Surrogate-model predictions

Formula & Method & Remark & Work of separation [J m⁻²] \\
\hline
Fd-3m NdMg2(110) on C2/m NbSb2(20-1) & ML-predicted r²SCAN+rVV10 & - & 2 \\
Pt$_2$B(0001)/PtTe$_2$(0001) & ML-predicted r²SCAN+rVV10 & - & 1.8 \\
SrMg(100)/AgLaOS(102) & ML-predicted r²SCAN+rVV10 & this method failed a lab check: work of separation & 1.5 \\
Ce(001) in contact with GeO$_2$(110) (rutile type) & ML-predicted r²SCAN+rVV10 & this method failed a lab check: a work of adhesion's change between two substrates & 2.8 \\
TiSe(10$\bar{1}$0)/Nb$_6$C$_5$(021) & ML-predicted r²SCAN+rVV10 & - & 2.6 \\
Zr$_3$Si(110)/SnWO$_4$(010) & ML-predicted r²SCAN+rVV10 & this method failed a lab check: work of separation & 2.4 \\
Pm-3m ThTe(111) on I4/mcm TiSb2(112) & ML-predicted r²SCAN+rVV10 & - & 2.7 \\
Sn(100)/NdZn(100) & ML-predicted r²SCAN+rVV10 & - & 2.1 \\
Fm-3m Ca(100) on I4/mmm Pt2Si(112) & ML-predicted r²SCAN+rVV10 & - & 3 \\
Pb(111) in contact with scheelite-type SrMoO$_4$(001) & ML-predicted r²SCAN+rVV10 & this method failed a lab check: a work of adhesion's change between two substrates & 0.4 \\
P4/mbm Nb3B2(110) on F-43m GaN(110) & ML-predicted r²SCAN+rVV10 & this method failed a lab check: work of separation & 3.8 \\
BiInO$_3$(110)/rhombohedral CuAlO$_2$(01$\bar{1}$2) & ML-predicted r²SCAN+rVV10 & - & 0.8 \\
SrMg(100)/TbZn(111) & ML-predicted r²SCAN+rVV10 & - & 1.7 \\
Mo$_2$C(101)/SrZn$_2$P$_2$(0001) & ML-predicted r²SCAN+rVV10 & this method failed a lab check: work of separation & 2.4 \\
Fe(110) in contact with B-terminated rhenium diboride-type ReB$_2$(0001) & ML-predicted r²SCAN+rVV10 & this method has passed no lab check, and failed one on pairs that react & 4.8 \\
AlGa$_3$N$_4$(010) [wurtzite (11-20)]/CuCl(110) & ML-predicted r²SCAN+rVV10 & - & 1 \\